Estimates, from a fitted model

Columns: ML-estimated electrical resistivity [μΩ cm]; ML-estimated total thermal conductivity [W/mK]; ML-estimated formation energy [eV per atom]; ML-estimated Debye temperature [K]; ML-estimated highest phonon frequency [cm⁻¹]
Hf2AlN is 33 30.9 -1.16 420 550
LuBe4Ge2Au is 48 20.0 -0.37 402 570
Hf4InO3 is 110 10.3 -2.18 301 500
ZnRh3P2 is 80 9.6 -0.66 358 420
Y3Mg is 90 10.1 -0.09 240 200
PtFe4V12 is 90 15.7 -0.20 493 350
Na24Ge136 is 90 10.7 -0.03 281 280
Pr7Ga7Co6 is 150 3.55 -0.49 245 240
NdMo2As5 is 210 4.64 -0.60 337 300
Mn3N is 160 12.3 -0.31 484 570
Ca5TePb3 is 140 3.15 -0.82 187 200
YbCr2As2 is 110 8.4 -0.64 252 270
CaZr2Mn4GaGe3 is 160 3.31 -0.52 375 300
Er10CoZn3 is 140 0.94 -0.25 200 170
La3Ni1.72Pt0.28B2N2.92 [I4/mmm] is 78 12.4 -1.17 318 970
TaPRh is 230 8.0 -0.84 322 420